Formula; Space group; Theory; Bulk modulus [GPa]
Zr2Sc2In3Ge; C2/m, No. 12; ML-r²SCAN; 89
La2Co3Ni; R-3m, No. 166; ML-r²SCAN; 91
Hf2FeAuC; P4/mmm, No. 123; ML-r²SCAN; 176
Ba7LaTa15TcO48; P3, No. 143; ML-r²SCAN; 91
Ge2TeS3; P21; ML-r2SCAN+rVV10; 18.0
Mg2Ag3Ga; P2_12_12, No. 18; ML-r²SCAN; 78
Mn4Ir2In2N; P4/mmm; ML-r²SCAN; 137
Mg2In8Sn; P4/mmm, No. 123; ML-r²SCAN; 42.3
Tb16SnP15; Im-3m, No. 229; ML-GGA-PBEsol; 88
YCrFeSeN2; P6_3/mmc, No. 194; ML-r²SCAN; 131
Sr2Au2In; P4/mbm, No. 127; ML-r²SCAN; 47.1
RbCdTlS2; C2/m; ML-r²SCAN; 19.7
InAg6Hg2Au2; P4/mmm, No. 123; ML-r²SCAN; 93
MgPd6Pb; P4/mmm, No. 123; ML-r²SCAN; 145
LiCuHfSe4; Imma; ML-r²SCAN; 48.4
In3NbCu2(PO4)6; R3, No. 146; ML-r2SCAN+U; 116